Estimated by a model fitted to DFT

## cubic LaSe (100)/tetragonal Zr2Si (001)
estimated r2SCAN+rVV10 results
work of separation W_sep: 1.76 J m-2

## R-3 ScCl3(0001) on Fd-3m Si(111)
estimated r2SCAN+rVV10 results
work of separation W_sep: 0.3 J m-2